Properties predicted by machine learning (not first-principles results)

compound & space group & system & functional & remark & result \\
\hline
Mg2TeSe & P3m1 & interstitial H, in the growth that favours it most & ML-r2SCAN+rVV10 with HSE06 band edges & further charges may be stable & defect formation energy E^f for a mid-gap Fermi level 1.77 eV \\
Ag & P63/mmc, no. 194 & isolated Sn solute atom & ML-r2SCAN & - & enthalpy of solution from the pure element 0.04 eV \\
Ti(In) alloy at 400 K & - & - & ML-r2SCAN & - & segregation free energy at grain boundaries (ΔF_seg) -0.24 eV \\
Cs4HoIn3S8 & Cc, no. 9 & (100) face & ML-r2SCAN & 4f levels left out & VBM depth below vacuum 4.49 eV \\
junction between GaAs and In0.875Al0.125As0.375P0.625 (substrate: Si0.25Ge0.75(110)) & - & - & ML-HSE06+SOC & this method failed a lab check & valence band lineup (GaAs measured from In0.875Al0.125As0.375P0.625) 0.06 eV \\
YMg3Au4 & P4/mmm, no. 123 & - & ML-r2SCAN & - & bulk modulus K 89 GPa \\
CrSn(SO4)2 & C2/m, no. 12 & (001) face & ML-r2SCAN+U & - & VBM depth below vacuum 4.64 eV \\
O3Fe2Al2 & R-3m, no. 166 & - & ML-r2SCAN & - & plasma energy ħω_p 2.32 eV \\
amorphous Si62Hf38 oxynitride with 34% N & - & - & ML-r2SCAN with HSE06's shift & a learned potential made the glass; this method failed a lab check & predicted Tauc-plot optical bandgap 4.31 eV \\
Pd2BaGe & I4/mcm, no. 140 & - & ML-r2SCAN & - & predicted bandgap 0.00 eV \\
ScPTe & I4/mmm, no. 139 & - & ML-r2SCAN+rVV10 & - & predicted bandgap 0.00 eV \\
ScNi5 on β-Ga2O3(100) & - & - & ML-r2SCAN with HSE06 band edges & this method failed a lab check & Φ_Bn 0.21 eV \\
ErTeI & Pmmn, no. 59 & - & ML-r2SCAN+rVV10 & without LO-TO splitting & top zone-centre optical mode 166 cm-1 \\
Ce(001)/ZrN(110) (rock salt structure) interface & - & - & ML-r2SCAN+rVV10 & this method failed a lab check & ideal work of separation 3.31 J/m2 \\
Sb2Te3(0001)/CaMg2N2(10-11) stack, lattice match 3 & - & - & ML-r2SCAN+rVV10 with HSE06 band edges & - & valence band lineup (Sb2Te3 measured from CaMg2N2) 0.01 eV \\
MgSi2O5 & Pmma, no. 51 & temperature: 300 & ML-r2SCAN & - & κ_L (avg., isotopically pure, 300 K, r2SCAN-BTE) 8.2 W/(m K) \\